Approximate values from a learned model

Formula	Symmetry	Functional	Electron density of states mass [m_e]
Rb₂KUO₄	I4̄	ML-r2SCAN	6.0
C₁₆H₈S₄Te₄	P1̄	ML-r2SCAN+rVV10	3.1
Cs₃PO₃F₂	Fmm2	ML-r2SCAN	0.47
Ge₉H₁₃BrN₂O₂	P1̄	ML-r2SCAN+rVV10	2.02
Hg3Cd7F20	C2/m	ML-r2SCAN+rVV10	0.41
Ge18H15NO6	P-1	ML-r2SCAN+rVV10	2.11
CuHgPCl	P2/m	ML-r2SCAN+rVV10	0.78
MgSnS2	P21/m	ML-r2SCAN+rVV10	0.67
NaMgScF₆	Amm2	ML-r2SCAN	17.6
BiAsTe	P2₁3	ML-r2SCAN	1.69
Fr₃Cu₂AgS₃	R3̄c	ML-r2SCAN+rVV10	0.71
CaBi₁₀O₁₀S₆	C2/c	ML-r2SCAN	0.58